Sr2ZnMoO6 in P2_1/c, monoclinic was studied in ML-r2SCAN+rVV10, where its mh* equals 1.92 m_e.